Machine-learning estimates, not calculations

## Fe (110) on a GaAs (110) substrate
ML-predicted r²SCAN+rVV10 results
remark: this method failed a lab check: work of separation
work of separation: 2.27 J/m²

## Na (110) on a NbSi$_2$ (0001) substrate
ML-predicted r²SCAN+rVV10 results
remark: this method has passed no lab check, and failed one on pairs that react
work of separation: 1.2 J/m²

## Fm-3m LaH2(110) on Fd-3m ZnGa2O4(110)
ML-predicted r²SCAN+rVV10 results
remark: this method failed a lab check: work of separation
work of separation: 2.91 J/m²

## Pm-3m TaIr3(111) on P63/mmc Ru(0001)
ML-predicted r²SCAN+rVV10 results
work of separation: 6.2 J/m²

## Pm-3m NdCd(110) on P4/mcc TaTe4(100)
ML-predicted r²SCAN+rVV10 results
work of separation: 1.43 J/m²

## tetragonal YSi$_2$ (103) on a HfIr$_3$ (100) substrate
ML-predicted r²SCAN+rVV10 results
work of separation: 5.95 J/m²

## BaBr$_2$ (100) on a RbCaF$_3$ (100) substrate
ML-predicted r²SCAN+rVV10 results
work of separation: 0.44 J/m²

## CoGa (110) on a SrZn$_2$As$_2$ (0001) substrate
ML-predicted r²SCAN+rVV10 results
remark: this method failed a lab check: work of separation
work of separation: 1.47 J/m²

## Pt(001) on TiO2(101) (anatase structure)
ML-predicted r²SCAN+rVV10 results
remark: this method failed a lab check: a work of adhesion's change between two substrates
work of separation: 0.92 J/m²

## Fm-3m SrSe(100) on Fm-3m Li3Sb(110)
ML-predicted r²SCAN+rVV10 results
work of separation: 0.74 J/m²

## Fm-3m Co2MnGa(100) on Fm-3m MgO(100)
ML-predicted r²SCAN+rVV10 results
remark: this method failed a lab check: work of separation
work of separation: 1.81 J/m²

## R-3m KSmS2(10-14) on P42/ncm AuBr(001)
ML-predicted r²SCAN+rVV10 results
work of separation: 0.35 J/m²